Estimates from a network trained on simulations for possibly hypothetical materials (not simulated directly)

[ML-r2SCAN+rVV10 shifted to the HSE06 gap] CaSn₃S₄ [Cmmm, no. 65]: efficiency of an ideal solar cell 0.5 μm thick by direct absorption = 8.8 %
[ML-DFT-r2SCAN] CaNi₃Ge₂ [P6/mmm, no. 191]: interband ε2 (0.5 eV) = 49
[ML-DFT-HSE06] PbB₂Se₄ [P2₁/c, no. 14], Pb-on-Se antisite (remark: further charges may be stable): transition level below conduction band (+1/0) = 1.30 eV
[ML-DFT-HSE06] Ca₂MgMoO₆(001) surface [P1̄, no. 2], from the bulk band edges: electron affinity = 2.71 eV
[ML-DFT-r2SCAN] Ca₂MgSb₂ [P2₁/c, no. 14]: vibrational free energy (50 K) = 25.8 meV/atom
[ML-DFT-r2SCAN] Co₂SiTePd₁₄ [P4, no. 75]: permittivity at 633 nm (ε2) = 24.8
[ML-r2SCAN+rVV10 shifted to the HSE06 gap] C₇H₁₁NOS [P1̄, no. 2]: birefringence at long wavelengths = 0.238
[ML-DFT-r2SCAN] SrRu₂SnAs [I4mm, no. 107]: universal anisotropy index = 0.64